Estimates, from a fitted model

For each compound: ML-estimated Debye temperature [K]; ML-estimated formation enthalpy [eV/atom]
Na3PO4 (tribasic sodium phosphate) is 481 -2.51
MgNi3Sb is 283 -0.34
Al8Cu5 is 447 -0.18
Rb2Se0.85S0.15 is 146 -1.27
tetragonal Ba2Ca3As2O2 (I4/mmm, no. 139) is 281 -2.12
Cs2SnN2 is 173 -0.18
Ba2Ti2As2OF2 is 269 -2.55
Li2BeTe4Sn is 197 -0.59
CePPt is 250 -1.44
Ti5Pb2Al is 304 -0.32
CeMo2Si2C0.94Al0.06 is 408 -0.56
CuBa2Se3.76S0.24 is 201 -1.39
Rh4CrC5 is 476 0.09
TaInTe3 is 147 -0.38
Ni6Os5Pd (Immm) is 406 0.05
ErGaCu4 is 327 -0.34
WSe6Mo is 178 -0.40
cubic Pb0.88Cd0.12Te (Fm-3m, no. 225) is 166 -0.36
ScO4Co is 529 -2.15
Ce0.8Nd0.2PdSi3 is 360 -0.74
YCu4In is 321 -0.31
Eu4Al5 is 254 -0.42
NiGaGe is 345 -0.32
MgPd1.25Sb0.2Si0.8 is 317 -0.67
TiOsSi is 410 -0.79
Li0.27TaAg0.03S2 is 254 -1.25
SmIrGe is 279 -0.93
tetragonal BaRu2P2 (I4/mmm, no. 139) is 322 -0.98
PrNi2GeP is 378 -0.89
In0.85Fe0.15Sb is 197 -0.12
Mo2.7Ir1.3 (Pm-3n) is 387 -0.12
AlSi2Ni3 is 455 -0.54